Rough figures, taken from calculations and perturbed at random

crystal, case, theory, remark, result
monoclinic HfO2, nearest-neighbor pair of In on the Hf site and Al in place of one Hf atom, approximate HSE06, the host may rearrange around Al_Hf–In_Hf(0), "complex binding energy, Al_Hf(0) + In_Hf(0) → Al_Hf–In_Hf(0) 1.67 eV"
zinc-blende GaAs, Be_Ga-O_As pair, approximate HSE06, -, binding energy (positive if they attract) (between neutral defects) 1.31 eV